Neural-network predictions for possibly hypothetical materials (not first-principles results)

| compound | space group | method | resistivity at 300 K [μΩ cm] |
|---|---|---|---|
| Sr4Zn3Cu4Pd10 | Cmmm | ML-r2SCAN | 12 |
| EuV2B6Ru6 | P-6m2 | ML-PBEsol | 54 |
| K2Lu4Al2Fe6Au | P2_12_12_1 | ML-r2SCAN | 75 |
| Na2Pd2Au | Immm | ML-r2SCAN | 7 |
| MgPd3 | Pm-3m | ML-r2SCAN | 12 |
| LiGe | Fd-3m | ML-PBEsol | 29 |
| Ca2PdAl | R3m | ML-PBEsol | 20 |
| SrAl4 | Cmcm | ML-r2SCAN | 24 |
| LaPdSb | I4_1md | ML-PBEsol + spin-orbit coupling | 86 |
| Nd5Sc4Te | I4/m | ML-r2SCAN | 158 |
| Sr2Mg10Zn7Au15 | P2/m | ML-r2SCAN | 18 |
| Tm3Nb12Pt2Rh3 | Pnma | ML-r2SCAN | 95 |
| DyNi4In | F-43m | ML-r2SCAN | 26 |
| VGaPd2Au4 | Fm-3m | ML-r2SCAN | 40 |
| Ca3In3Co2P2Au3 | Pmmn | ML-r2SCAN | 48 |
| Pd2Pt8As3Se5 | P1 | ML-PBEsol | 42 |
| Zr9Sc4Be3N4 | R3m | ML-r2SCAN | 120 |
| LaTi2Al2N2 | P63/mmc | ML-r2SCAN | 47 |
| Hf2MgIn4Te7 | P2/m | ML-r2SCAN | 138 |
| WCoB | Cmcm | ML-PBEsol + spin-orbit coupling | 32 |
| lutetium disilicide (LuSi2) | I-4 | ML-PBEsol | 41 |
| Hf3Mn2WC | I4/mmm | ML-r2SCAN | 63 |
| ZrAgFe | P6_3/mmc | ML-r2SCAN | 49 |
| Li6Ni3Ge3N7 | P4mm | ML-PBEsol + spin-orbit coupling | 47 |